Estimated by a model fitted to DFT

With ML-r2SCAN+rVV10, we obtain for the LuMg(110)/TiC(100) interface an interfacial work of separation of 2.92 J m-2. Calculations on the KDyS2(0001)/Rb2HgO2(001) interface with ML-r2SCAN+rVV10 yield an interfacial work of separation of 0.5 J m-2. With ML-r2SCAN+rVV10, we obtain for the BaHI(001)/SrMoO4(001) interface an interfacial work of separation of 0.24 J m-2. Calculations on the AlInP2(001) [zincblende (100)]/Si3Ge(110) [diamond structure (100)] interface with ML-r2SCAN+rVV10 yield an interfacial work of separation of 3.12 J m-2. With ML-r2SCAN+rVV10, we obtain for F-43m VFeSb(110) on Pm-3m PbTiO3(100) an interfacial work of separation of 1.69 J m-2. Calculations on the CdSnAs2(100)/CoCr2O4(100) interface with ML-r2SCAN+rVV10 yield an interfacial work of separation of 1.43 J m-2. Calculations on the Ir(110)/YIr2(110) interface with ML-r2SCAN+rVV10 yield an interfacial work of separation of 5.91 J m-2. Calculations on the YIr2(111)/AlGaN2(010) [wurtzite (10-10)] interface with ML-r2SCAN+rVV10 (remark: this method failed a lab check: work of separation) yield an interfacial work of separation of 2.51 J m-2. Calculations on F-43m LiZnP(110) on I-4 ZnAl2Te4(100) with ML-r2SCAN+rVV10 yield an interfacial work of separation of 0.25 J m-2. With ML-r2SCAN+rVV10, we obtain for the ilmenite-type CaSnO3(01-12)/Pr2O2Se(01-11) interface an interfacial work of separation of 1.15 J m-2. With ML-r2SCAN+rVV10, we obtain for the Ge(100)/CoAsS(010) interface an interfacial work of separation of 1.69 J m-2. With ML-r2SCAN+rVV10, we obtain for the HfW2(100)/Cr5B3(101) interface an interfacial work of separation of 6.04 J m-2. With ML-r2SCAN+rVV10, we obtain for the FeCo(110)/ZnCr2O4(100) interface (remark: this method failed a lab check: work of separation) an interfacial work of separation of 2.33 J m-2. With ML-r2SCAN+rVV10, we obtain for the ThSe(100)/Hf2Si(001) interface an interfacial work of separation of 2.18 J m-2. With ML-r2SCAN+rVV10, we obtain for the LaPd3(100)/CuAlTe2(110) interface (remark: this method failed a lab check: work of separation) an interfacial work of separation of 1.89 J m-2. With ML-r2SCAN+rVV10, we obtain for the VB(010)/TaNi3(100) interface an interfacial work of separation of 5.31 J m-2. With ML-r2SCAN+rVV10, we obtain for the WC(10-10)/Pd13Te3(100) interface an interfacial work of separation of 3.36 J m-2. With ML-r2SCAN+rVV10, we obtain for Fd-3m C(100) on Pa-3 RuS2(100) an interfacial work of separation of 3.33 J m-2. Calculations on Au(001) on WO3(−101) (monoclinic tungsten trioxide structure) with ML-r2SCAN+rVV10 (remark: this method failed a lab check: a work of adhesion's change between two substrates) yield an interfacial work of separation of 0.48 J m-2. Calculations on a film of V(110) on anti-CdI2-structured Ta2C(01−12) with ML-r2SCAN+rVV10 (remark: this method has passed no lab check, and failed one on pairs that react) yield an interfacial work of separation of 4.63 J m-2. With ML-r2SCAN+rVV10, we obtain for the RbLaSe2(0001)/SrCl2(111) interface an interfacial work of separation of 0.16 J m-2. Calculations on the ZrB2(10-11)/rhombohedral BaTiO3(11-20) interface with ML-r2SCAN+rVV10 (remark: this method failed a lab check: work of separation) yield an interfacial work of separation of 1.61 J m-2. With ML-r2SCAN+rVV10, we obtain for the Ir3Ge7(110)/Cd(10-11) interface an interfacial work of separation of 1.88 J m-2. With ML-r2SCAN+rVV10, we obtain for I-4 Zr3Te(110) on Pm-3m YAg(100) an interfacial work of separation of 2.69 J m-2. With ML-r2SCAN+rVV10, we obtain for the CoSi2(111)/NiF2(110) interface (remark: this method failed a lab check: work of separation) an interfacial work of separation of 1 J m-2. Calculations on the hexagonal Co(10-11)/ZrN(100) interface with ML-r2SCAN+rVV10 yield an interfacial work of separation of 2.79 J m-2. With ML-r2SCAN+rVV10, we obtain for the PdHg(110)/CuAl(11-2) interface an interfacial work of separation of 2.38 J m-2. With ML-r2SCAN+rVV10, we obtain for the TiC(100)/HoNiSb(110) interface (remark: this method failed a lab check: work of separation) an interfacial work of separation of 1.93 J m-2. Calculations on the Ni3S2(01-12)/MgAg(110) interface with ML-r2SCAN+rVV10 yield an interfacial work of separation of 2.2 J m-2. Calculations on Pd(111) on B-ended W2B(001) (CuAl2 structure) with ML-r2SCAN+rVV10 (remark: this method has passed no lab check, and failed one on pairs that react) yield an interfacial work of separation of 4.35 J m-2. Calculations on a film of Au(111) on litharge-structured SnO(001) with ML-r2SCAN+rVV10 (remark: this method failed a lab check: a work of adhesion's change between two substrates) yield an interfacial work of separation of 1.07 J m-2. Calculations on P213 RhSi(110) on P4/nmm LaOF(100) with ML-r2SCAN+rVV10 (remark: this method failed a lab check: work of separation) yield an interfacial work of separation of 1.1 J m-2.